# Output of a DFT surrogate for real and hypothetical materials (not calculations)

ML-r2SCAN run on TiSnS3 (space group Pnma) finished: optical dielectric constant calculated with r2SCAN = 12.3